Within ML-r2SCAN meta-GGA, CeVOTe2 in C2/m is found to have a bulk modulus of 67 GPa.
A (201) slab of K4ZnP16H20SN4 in C2/m (from the bulk band edges) was studied in ML-r²SCAN+rVV10, where its ionization energy equals 4.84 eV.
A neutral O vacancy in Rb4Zr5O12 in P-3m1 (O-rich) was studied in ML-r2SCAN meta-GGA, where its formation energy E_f equals 6.43 eV.
Rb2ZnCoO6 in R-3 was studied in ML-r²SCAN+U, where its electron band mass equals 5.7 m_e.
The (110) surface of Ca2Cd6In4Cl9O3 in I-43m was studied in ML-r²SCAN+rVV10, where its vacuum work function equals 4.10 eV.
Within an ML model of a dielectric-dependent hybrid+SOC, the junction between KTaO3 and LaAlxSc1−xO3 (x = 0.5), pseudomorphic on KNbO3(001) (remark: this method failed a lab check) is found to have a CBM of the second layer relative to the first layer of 2.64 eV.
Within ML-r2SCAN meta-GGA, K2Ba3HgAs2S2 in P21 is found to have an estimated E_g of 1.15 eV.
Within ML-r2SCAN meta-GGA, Bi/Y site exchange in Y5Bi3 in Pnma (charge: 0) is found to have an antisite pair formation energy (nearby sites) of 3.48 eV.
amorphous Fe79B17Si4 was studied in ML-r2SCAN meta-GGA (remark: a learned potential made the glass), where its formation energy E_f equals 0.02 eV/atom.
A (100) slab of SmMgSi in I4/mmm was studied in ML-r2SCAN meta-GGA, where its E_ads(H) from r2SCAN equals -0.77 eV.
Within ML-r²SCAN+U, Cr(PO4)F in P-1 is found to have a bulk modulus of 60 GPa.
The (100) surface of CaGeF4 in Amm2 (from the bulk band edges) was studied in ML-r2SCAN meta-GGA, where its ionization energy equals 6.62 eV.